1. monoclinic Br5IIn2 (0 1 0) surface (space group P2_1/m): ML-DFT-r2SCAN ionization potential (IP) 7.1 eV
2. rhombohedral AgO2Tl (0001) surface (space group R-3m): ML-DFT-r2SCAN ionization potential (IP) 5.0 eV
3. rhombohedral tristrontium tungstate (21-34) surface (space group R-3): ML-r2SCAN+rVV10 ionization potential (IP) 4.2 eV
4. orthorhombic Ni2O3Zn (0 1 0) surface (space group Cmcm): ML-DFT-r2SCAN ionization potential (IP) 4.7 eV
5. trigonal SeTeZn2 (11-20) surface (space group P3m1): ML-r2SCAN+rVV10 ionization potential (IP) 5.5 eV
6. tetragonal CdHfMgTe4 (2 1 1) surface (space group I-4): ML-DFT-r2SCAN ionization potential (IP) 5.6 eV
7. SmOF (space group Pnma), (100) surface: ML-r2SCAN+rVV10 (remark: 4f levels left out) ionization potential (IP) 6.2 eV
8. monoclinic La2LiO6Ta (0 1 1) surface (space group P2_1/c): ML-DFT-r2SCAN ionization potential (IP) 5.2 eV
9. tetragonal zinc dihydride (1 1 0) surface (space group I-42d): ML-r2SCAN+rVV10 ionization potential (IP) 6.8 eV
10. NbO(PO4) (space group Pca21), (010) surface: ML-DFT-r2SCAN ionization potential (IP) 8.8 eV
11. trigonal CO3Ra2 (10-12) surface (space group P-3m1): ML-DFT-r2SCAN ionization potential (IP) 3.4 eV
12. hexagonal AgBa5P3 (10-11) surface (space group P6_3/mcm): ML-DFT-r2SCAN ionization potential (IP) 2.4 eV
13. orthorhombic AsCdInS (0 1 0) surface (space group Pmn2_1): ML-DFT-r2SCAN ionization potential (IP) 5.3 eV
14. orthorhombic BaCu2GeS4 (1 3 1) surface (space group C222_1): ML-DFT-r2SCAN ionization potential (IP) 5.0 eV
15. DyVO4 (space group I41/a), (001) surface: ML-DFT-r2SCAN (remark: 4f levels left out) ionization potential (IP) 7.6 eV
16. Sr3Ta4Nb2Sn3O21 (space group P-43m), (100) surface: ML-DFT-r2SCAN ionization potential (IP) 5.3 eV